Estimates, from a fitted model

C0.99B0.01 displays an ML-estimated elastic constant C12 of 124 gigapascals.
Ta3Ga displays an ML-estimated elastic constant C12 of 113 gigapascals.